Machine-learning estimates, not calculations

{"compound": "zircon-type hafnium silicate", "system": "defect pair of a rhenium substitutional on hafnium and a nickel interstitial defect", "method": "surrogate HSE06", "remark": "shallow levels aren't counted", "triple acceptor level (2−/3−) above Ev [eV]": 6.34}
{"compound": "Si2N2O", "space_group": "Cmc21", "system": "O on N's site next to interstitial Li", "method": "ML-HSE06", "remark": "shallow levels aren't counted", "transition level (0/2−) above Ev [eV]": 5.26}
{"compound": "zirconium silicate", "space_group": "I4_1/amd, No. 141", "system": "defect pair of a fluorine substitutional on oxygen and a lithium interstitial defect", "method": "ML-HSE06", "remark": "shallow levels aren't counted", "transition level (0/2−) above Ev [eV]": 6.2}
{"compound": "bixbyite scandium oxide", "system": "defect pair of a niobium substitutional on scandium and an yttrium substitutional on scandium", "method": "surrogate HSE06", "remark": "shallow levels aren't counted", "donor level (+/0) above Ev [eV]": 4.21}
{"compound": "zinc-blende SiGe", "space_group": "F-43m, No. 216", "system": "defect pair of an arsenic substitutional on silicon and an iron interstitial defect, chemically ordered alloy", "method": "surrogate HSE06", "remark": "shallow levels aren't counted", "double donor level (2+/+) above Ev [eV]": 0.14}
{"compound": "cassiterite (tin dioxide)", "system": "defect pair of a manganese substitutional on tin and a hydrogen interstitial defect", "method": "ML-predicted HSE06", "remark": "shallow levels aren't counted", "triple donor level (3+/2+) above Ev [eV]": 0.02}
{"compound": "HfZrO4", "space_group": "Pc", "system": "Sc on Zr's site next to a vacancy of Zr, an ordered alloy", "method": "ML-estimated HSE06", "remark": "shallow levels aren't counted", "double acceptor level (−/2−) above Ev [eV]": 1.79}
{"compound": "anatase TiO2", "space_group": "I41/amd", "system": "Ca on Ti's site next to interstitial H", "method": "ML-HSE06", "remark": "shallow levels aren't counted", "double donor level (2+/+) above Ev [eV]": 0.7}
{"compound": "CuAu-type InGaAs2", "system": "defect pair of a magnesium substitutional on indium and a zinc substitutional on gallium, chemically ordered alloy", "method": "ML-estimated HSE06", "remark": "shallow levels aren't counted", "acceptor level (0/−) above Ev [eV]": 0.04}
{"compound": "2H-tungsten diselenide", "system": "defect pair of a scandium substitutional on tungsten and interstitial tungsten", "method": "ML-predicted HSE06", "remark": "shallow levels aren't counted", "acceptor level (0/−) above Ev [eV]": 1.41}
{"compound": "wurtzite aluminum nitride", "space_group": "P6_3mc, No. 186", "system": "defect pair of a lanthanum substitutional on aluminum and a zinc substitutional on aluminum", "method": "ML-predicted HSE06", "remark": "shallow levels aren't counted", "donor level (+/0) above Ev [eV]": 0.49}
{"compound": "ceria (CeO2)", "space_group": "Fm-3m, No. 225", "system": "defect pair of an oxygen-on-cerium antisite defect and a strontium substitutional on cerium", "method": "ML-predicted HSE06", "remark": "shallow levels aren't counted", "transition level (2−/4−) above Ev [eV]": 2.84}